Estimates for ideal, clean interfaces

- tetragonal Cu2ZnGeSe4(101) on top of tetragonal ZnGeP2(101): ML-estimated r2SCAN+rVV10 work of separation 0.94 J/m²
- cubic InP(110) on top of orthorhombic InGaN2(100) [wurtzite (11-20)]: ML-estimated r2SCAN+rVV10 work of separation 1.55 J/m²
- P6/mmm YSi2(11-20) on I4/mcm V5Si3(100): ML-estimated r2SCAN+rVV10 work of separation 3.52 J/m²
- hexagonal Nb5N6(0001) on top of monoclinic Ta2Te3(20-1): ML-estimated r2SCAN+rVV10 work of separation 1.45 J/m²
- rhombohedral NdAlO3(10-14) on top of zinc-blende AlSb(110): ML-estimated r2SCAN+rVV10 work of separation 1.2 J/m²
- AlB2-type YSi2(11-20) on top of cubic CuBr(110): ML-estimated r2SCAN+rVV10 (remark: this method failed a lab check: work of separation) work of separation 1 J/m²
- CsCl-type TmTl(100) on top of cubic GaSb(110): ML-estimated r2SCAN+rVV10 (remark: this method failed a lab check: work of separation) work of separation 2.08 J/m²
- fcc Au(111) on top of cubic V3Si(111): ML-estimated r2SCAN+rVV10 work of separation 3.47 J/m²
- hexagonal CaAgAs(0001) on top of trigonal La2O2S(0001): ML-estimated r2SCAN+rVV10 work of separation 0.72 J/m²
- Heusler Co2FeGa(111) on top of cubic ScSb(100): ML-estimated r2SCAN+rVV10 work of separation 2.57 J/m²
- bcc K(110) on top of bcc V(110): ML-estimated r2SCAN+rVV10 work of separation 0.95 J/m²
- Fm-3m PmPo(100) on Fm-3m ThP(100): ML-estimated r2SCAN+rVV10 work of separation 1.04 J/m²